Rough figures, taken from calculations and perturbed at random.

If approximate HSE is used for manganese interstitial migration in β-Si₃N₄ (No. 176, neutral charge state, unpaired electrons: 3), the resulting barrier to migration in the [0 0 1] direction is 0.6 eV.
The approximate r²SCAN number for the Em (3D) of tin interstitial migration in bixbyite Sc₂O₃ (No. 206, 4+ charge state) is 2.58 eV.
Note that the approximate r²SCAN Em (3D) for Mg migration by the vacancy mechanism in GaSb (F-43m, zinc-blende, on Ga's site, paired with a vacancy of Ga, charge -4) (remark: The guest and the vacancy have formal charges of one sign, so they may repel, and be kept together only by the definition; In r2SCAN a form with the empty site further from the guest, or the host further rearranged, lies up to 0.1 eV below the lowest compact form; The r2SCAN search in 128 sites also met a path whose top is at only about 1.6 eV) is 1.67 eV.
Our approximate HSE estimate of the barrier to migration in the [0 0 1] direction for germanium interstitial migration in rutile TiO₂ (No. 136, 4+ charge state) (remark: The test that the top is a first-order saddle didn't settle) is about 0.6 eV.
For Zr migration by the interstitial mechanism in ZnTe (F-43m, zinc-blende, charge +2, unpaired electrons: 2) (remark: The search reached its limit of time before it had tried every likely hop, so a lower path is likelier than usual; If the spin changes on the way, to 0 unpaired electrons, the barrier in r2SCAN could be as low as 1.25 eV), the approximate r²SCAN Em (3D) is 1.35 eV.
The value we adopt for the approximate HSE migration energy in the (0 0 1) plane of V_Si-mediated N_Si diffusion in 4H-SiC (No. 186, 2- charge state, unpaired electrons: 1) is 5.8 eV.
For Ca migration by the vacancy mechanism in Al2O3 (C2/m, θ-phase, on Al's site, paired with a vacancy of Al, charge -4) (remark: r2SCAN's barrier changed by +0.33 eV from the smaller supercell to the larger, so it may not be converged in the cell's size), the barrier to migration in the [0 1 0] direction expected from approximate r²SCAN is about 2.9 eV.
The barrier to migration in the [0 0 1] direction that approximate r²SCAN assigns to chromium interstitial migration in rutile SnO₂ (No. 136, 3+ charge state, unpaired electrons: 3) (remark: By the program's test, r2SCAN's top is a crossing of two electronic states, and not a smooth saddle) is 1.77 eV.
Method: approximate HSE; property: barrier to migration in the [0 0 1] direction; structure: V_Sn-mediated Ga_Sn diffusion in rutile SnO₂ (No. 136, 5- charge state) (remark: r2SCAN's barrier changed by -0.32 eV from the smaller supercell to the larger, so it may not be converged in the cell's size; The guest and the vacancy have formal charges of one sign, so they may repel, and be kept together only by the definition); value: 1.80 eV.
With approximate r²SCAN, the Em (3D) for F migration by the vacancy mechanism in LaAlO3 (R-3c, rhombohedral, on O's site, paired with a vacancy of O, charge +3) (remark: The guest and the vacancy have formal charges of one sign, so they may repel, and be kept together only by the definition) is about 0.7 eV.
We consider V_In-mediated Hf_In diffusion in InP (2- charge state), for which the approximate HSE Em (3D) is about 1.19 eV.
